Rough figures, taken from calculations and perturbed at random

monoclinic gallia, F_{O}–Hᵢ center by approximate HSE06 → binding energy Eb (positive if bound) for F_{O}¹⁺ + Hᵢ¹⁺ → (F_{O}-Hᵢ)²⁺ -0.18 eV
monoclinic HfO2 (P21/c), Al on Hf's site next to Nb on Hf's site by approximate HSE06 → binding energy Eb (positive if bound) for Al_{Hf}¹⁻ + Nb_{Hf}¹⁺ → (Al_{Hf}-Nb_{Hf})⁰ 0.24 eV
bixbyite indium sesquioxide, Mo_{In}–Si_{In} center by approximate HSE06 → binding energy Eb (positive if bound) for neutral defects -0.24 eV
zinc-blende gallium(III) arsenide (F4̄3m), Ga_{As}–N_{As} center by approximate HSE06 → binding energy Eb (positive if bound) for Ga_{As}⁰ + N_{As}⁰ → (Ga_{As}-N_{As})⁰ 0.24 eV
wurtzite zinc(II) oxide (P6₃mc), Ag_{Zn}–Al_{Zn} center by approximate HSE06 → binding energy Eb (positive if bound) for Ag_{Zn}⁰ + Al_{Zn}¹⁺ → (Ag_{Zn}-Al_{Zn})¹⁺ -0.07 eV
wurtzite AlN (P63mc), C on N's site next to C on N's site by approximate HSE06 (remark: C_N–C_N(+4) may not be converged) → binding energy Eb (positive if bound) for C_{N}¹⁺ + C_{N}³⁺ → (C_{N}-C_{N})⁴⁺ 3.87 eV
diamond cubic elemental silicon (Fd3̄m), Se_{Si}–V_{Si} center by approximate HSE06 → binding energy Eb (positive if bound) for Se_{Si}¹⁺ + V_{Si}¹⁻ → (Se_{Si}-V_{Si})⁰ 2.57 eV
4H-carborundum, Ge_{Si}–P_{Si} center by approximate HSE06 → binding energy Eb (positive if bound) for Fermi energy at mid-gap 0.06 eV
cubic Y2O3 (Ia-3), N on O's site next to N on O's site by approximate HSE06 → binding energy Eb (positive if bound) for N_{O}⁰ + N_{O}²⁺ → (N_{O}-N_{O})²⁺ 4.02 eV
wurtzite gallium(III) nitride (P6₃mc), Ge_{Ga}–S_{N} center by approximate HSE06 → binding energy Eb (positive if bound) for neutral defects -1.04 eV
Si₂N₂O (disilicon dinitride oxide) (Cmc2₁), F_{O}–V_{Si} center by approximate HSE06 (remark: the host may rearrange around v_Si(-2); v_Si can rearrange into a lower defect) → binding energy Eb (positive if bound) for F_{O}¹⁺ + V_{Si}²⁻ → (F_{O}-V_{Si})¹⁻ 3.66 eV
hafnon (hafnium orthosilicate), P_{Si}–V_{Si} center by approximate HSE06 (remark: P_Si–v_Si(+1) can rearrange into a lower defect; P_Si–v_Si can rearrange into a lower defect; v_Si(+2) can rearrange into a lower defect; the host may rearrange around v_Si(+2); v_Si can rearrange into a lower defect) → binding energy Eb (positive if bound) for Fermi energy at the valence band edge -0.38 eV
quartz (silicon dioxide) (P3₂21), F_{O}–Sn_{Si} center by approximate HSE06 (remark: the host may rearrange around F_O–Sn_Si(-1)) → binding energy Eb (positive if bound) for F_{O}¹⁻ + Sn_{Si}⁰ → (F_{O}-Sn_{Si})¹⁻ 2.66 eV
zinc-blende gallium(III) phosphide, Mg_{Ga}–V_{Ga} center by approximate HSE06 (remark: Mg_Ga–v_Ga(-1) can rearrange into a lower defect; Mg_Ga–v_Ga can rearrange into a lower defect; v_Ga can rearrange into a lower defect) → binding energy Eb (positive if bound) for Mg_{Ga}¹⁻ + V_{Ga}⁰ → (Mg_{Ga}-V_{Ga})¹⁻ 0.1 eV
2H-tungsten(IV) selenide (P6₃/mmc), P_{Se}–P_{Se} center by approximate HSE06 (remark: P_Se–P_Se(-2) has its parts in two layers) → binding energy Eb (positive if bound) for P_{Se}¹⁻ + P_{Se}¹⁻ → (P_{Se}-P_{Se})²⁻ -0.63 eV
diamond (carbon), Be_{C}–S_{C} center by approximate HSE06 → binding energy Eb (positive if bound) for neutral defects 8.79 eV
cubic BAs (F-43m), Si on As's site next to a vacancy of B by approximate HSE06 → binding energy Eb (positive if bound) for Si_{As}¹⁻ + V_{B}¹⁻ → (Si_{As}-V_{B})²⁻ 0.79 eV
zinc-blende aluminium arsenide (F4̄3m), Be_{Al}–Te_{As} center by approximate HSE06 → binding energy Eb (positive if bound) for Fermi energy at the conduction band edge 0.69 eV
hexagonal boron nitride, Mg_{B}–V_{B} center by approximate HSE06 (remark: Mg_B–v_B(-2) may not be converged; Mg_B–v_B can rearrange into a lower defect; v_B can rearrange into a lower defect) → binding energy Eb (positive if bound) for Mg_{B}¹⁻ + V_{B}¹⁻ → (Mg_{B}-V_{B})²⁻ 1.84 eV
ordered Hf₀.₅Zr₀.₅O₂ (Pc), C_{O}–Y_{Zr} center, alloy in an ordered configuration by approximate HSE06 → binding energy Eb (positive if bound) for C_{O}⁰ + Y_{Zr}¹⁻ → (C_{O}-Y_{Zr})¹⁻ 0.19 eV
germanium-I, Al_{Ge}–V_{Ge} center by approximate HSE06 → binding energy Eb (positive if bound) for Fermi energy at the conduction band edge 0.48 eV
zinc-blende InP (F-43m), Si on In's site next to a vacancy of In by approximate HSE06 (remark: Si_In–v_In can rearrange into a lower defect; v_In can rearrange into a lower defect) → binding energy Eb (positive if bound) for Si_{In}¹⁺ + V_{In}²⁻ → (Si_{In}-V_{In})¹⁻ 0.43 eV
rhombohedral LaAlO3 (R-3c), Mg on Al's site next to interstitial H by approximate HSE06 → binding energy Eb (positive if bound) for Mg_{Al}¹⁻ + Hᵢ¹⁻ → (Mg_{Al}-Hᵢ)²⁻ -0.06 eV
molybdenite (molybdenum(IV) sulfide) (P6₃/mmc), C_{S}–Ta_{Mo} center by approximate HSE06 → binding energy Eb (positive if bound) for neutral defects -0.4 eV
theta-aluminium oxide, Hf_{Al}–V_{O} center by approximate HSE06 (remark: Hf_Al–v_O(+3) has rearranged away from the named sites) → binding energy Eb (positive if bound) for Hf_{Al}¹⁺ + V_{O}²⁺ → (Hf_{Al}-V_{O})³⁺ -1.06 eV
CuAu-type In₀.₅Ga₀.₅As, Be_{Ga}–V_{Ga} center, alloy in an ordered configuration by approximate HSE06 (remark: Be_Ga–v_Ga(-1) can rearrange into a lower defect; Be_Ga–v_Ga can rearrange into a lower defect; v_Ga can rearrange into a lower defect) → binding energy Eb (positive if bound) for Be_{Ga}¹⁻ + V_{Ga}¹⁻ + h⁺ → (Be_{Ga}-V_{Ga})¹⁻ -0.13 eV
cubic scandium(III) oxide, Zr_{Sc}–V_{Sc} center by approximate HSE06 (remark: the host may rearrange around Zr_Sc–v_Sc(+1)) → binding energy Eb (positive if bound) for Zr_{Sc}¹⁺ + V_{Sc}⁰ → (Zr_{Sc}-V_{Sc})¹⁺ 0.14 eV
InGaZnO₄ (indium gallium zinc oxide) (P2/m), Al_{Ga}–Mg_{Zn} center, alloy in an ordered configuration by approximate HSE06 → binding energy Eb (positive if bound) for Fermi energy at the valence band edge -0.29 eV
tetragonal SrTiO3 (I4/mcm), La on Sr's site next to Sc on Ti's site by approximate HSE06 (remark: sensitive to the host's soft mode; the perfect host can distort, which the reference lacks) → binding energy Eb (positive if bound) for neutral defects 2.42 eV
B1 magnesia, Sc_{Mg}–Hᵢ center by approximate HSE06 → binding energy Eb (positive if bound) for neutral defects 3.32 eV
monoclinic zirconium oxide, Hf_{Zr}–La_{Zr} center by approximate HSE06 → binding energy Eb (positive if bound) for neutral defects 0.27 eV
rutile SnO2 (P42/mnm), F on O's site next to Ga on Sn's site by approximate HSE06 → binding energy Eb (positive if bound) for F_{O}¹⁺ + Ga_{Sn}¹⁻ → (F_{O}-Ga_{Sn})⁰ 0.66 eV